The numbers that follow are not calculations or measurements: all are machine-learned estimates of what the specified method would give. Some random noise has been added.

We report the ML-predicted DFT (r2SCAN) dopant segregation energy (positive if the dopant prefers the semiconductor interior to every interface site) for Lu5Si3 on Si(001) with a single O interstitial at the interface (remark: an idealized interface) as -1.3 eV.
Property: relaxed adhesion energy (work per area to split the interface, minimized over which surface keeps the impurity); system: Rh(001) in contact with O-terminated PdCoO2(0001) across an interface containing Ti at a dose of 1.1e15 cm^-2 (remark: this method has passed no lab check, and failed one on pairs that react); ML-predicted r²SCAN+rVV10 value: 6.51 J/m^2.
Note that the ML-predicted hybrid DFT (HSE06) pairing energy for neutral defects (positive = bound) for the Bi–Hf complex (Bi(O)–Hf(i)) in hafnon (HfSiO4) is 5.0 eV.
The value we adopt for the ML-predicted hybrid DFT (HSE06) binding energy (positive if they attract) (between neutral defects) of Sb on O's site next to W on Ti's site in rutile TiO2 (P42/mnm) is -1.1 eV.
Using ML-predicted DFT (r2SCAN), we find that the segregation energy per atom (most stable interface position minus a position inside the semiconductor) for one Sn atom in place of a host Si atom at an interface site in the a-Sn0.6Zn0.4O1.6/Si(001) stack (remark: an idealized interface; a learned potential made the glass) is about -0.36 eV.
Based on ML-predicted DFT (r2SCAN), the dopant segregation energy (best interface site relative to the semiconductor interior, negative if the interface is preferred) for substitutional Al on the Si site located at the Si(110)/Pt2Si boundary (remark: an idealized interface) is estimated at -1.4 eV.
For a substitutional P atom sitting between the Na (bcc) film and the Ge(110) surface (remark: an idealized interface), ML-predicted DFT (r2SCAN) gives the interfacial dopant segregation energy as about -1.5 eV.
The value we adopt for the ML-predicted hybrid DFT (HSE06) binding energy (positive if they attract) (between neutral defects) of a Nb–B defect pair (Nb_i–B_i) in silicon is 1.6 eV.
Within ML-predicted hybrid DFT (HSE06), the interstitial trapping energy (energy before capture minus energy after, neutral charge states throughout) for the vanadium interstitial held at a complex of one vacancy and four N on adjoining lattice sites in elemental silicon comes to 0.2 eV.
Next is one H atom in an interstitial position trapped by the P4V complex in diamond-cubic germanium (remark: all defects neutral), where ML-predicted hybrid DFT (HSE06) puts the incremental interstitial binding energy at 1.81 eV.
According to ML-predicted r²SCAN+rVV10, the relaxed separation energy per unit area for Ag(001) in contact with polar orthorhombic hafnia-structured ZrO2(100) across an interface containing C at 8.7 atoms per nm² (remark: this method failed a lab check: a work of adhesion's change between two substrates) equals 0.48 J/m^2.
ML-predicted hybrid DFT (HSE06) | a molybdenum atom occupying a zinc lattice site paired with chlorine in an interstitial position in ZnTe | pair binding energy (energy cost of separating the pair) for neutral pair from neutral constituents | 2.9 eV
Within the ML-predicted hybrid DFT (HSE06) approximation, the association energy (> 0 is attractive) for neutral defects for the S_C–Sb_C complex in 4H-silicon carbide (#186) takes the value 0.0 eV.
